# A fitted model's guesses for possibly hypothetical materials (not first-principles results)

ML-DFT (r2SCAN) run on CoMg3Ge7 (P-1) finished: ρλ along the worst axis = 37 ×10⁻¹⁶ Ω m²
ML-r²SCAN shifted to the HSE06 gap run on CsBW3O11 (P21/c) finished: real part of the complex refractive index at 589 nm = 2.1
ML-r²SCAN+SOC run on Ca2BiNbO6 (Pn-3) finished: VB spin splitting = 0.0 meV
ML-r²SCAN+U run on tavorite lithium manganese hydroxyphosphate finished: bandwidth of spin-wave excitations = 12 meV
ML-DFT (r2SCAN) run on Tb2OsB6 (Pbam) finished: ε2^inter(0.5 eV) = 12
ML-DFT (r2SCAN) run on CaInTeO5 (C2/c) finished: ρ = 5.1 g cm⁻³
ML-DFT (r2SCAN) run on baddeleyite-type lutetium oxyfluoride finished: wavenumber of the most intense infrared band = 382 cm^-1
ML-r²SCAN+rVV10 and HSE06 run on C4H6LiF5 (Pmn21) finished: max. shear d coefficient = 12 pC/N